Q: What does ML-r2SCAN give for Zr68Co13Ni8Ta11 metallic glass (remark: a learned potential made the glass)?
A: The density is 7.89 g/cm^3.